# ML estimates for known or invented materials (not first-principles results)

Calculations on Ca2Y3B2N3 in I4/mmm with ML-r²SCAN yield an unscreened free-electron (Drude) plasma energy of 2.63 eV.
With ML-r²SCAN, we obtain for In10Ag2La in Fmmm an unscreened free-electron (Drude) plasma energy of 5.07 eV.
Calculations on BaPd2SnSi in P4/nmm with ML-r²SCAN yield an unscreened free-electron (Drude) plasma energy of 4.58 eV.
Calculations on Ba2CaLaCu2Ni2 in Pm with ML-r²SCAN yield an unscreened free-electron (Drude) plasma energy of 2.54 eV.